Machine-learning estimates, not calculations

surrogate r2SCAN+rVV10 predicts that Fm-3m TiC(100) on I-42d CuInSe2(101) (remark: this method failed a lab check: work of separation) has a work of separation of 0.84 J/m².
surrogate r2SCAN+rVV10 predicts that a film of titanium(10-10) (P63/mmc) on AgCu2PS4(010) (Pmn21) (remark: this method failed a lab check: work of separation) has a work of separation of 3.69 J/m².
surrogate r2SCAN+rVV10 predicts that Pt3Sn(111) on B-ended ScB2(0001) (aluminium diboride structure) (remark: this method has passed no lab check, and failed one on pairs that react) has a work of separation of 3.67 J/m².
surrogate r2SCAN+rVV10 gives a film of yttrium monosilicide (001) (Cmcm) on Cu3Au(100) (Pm-3m) a work of separation of 2.68 J/m².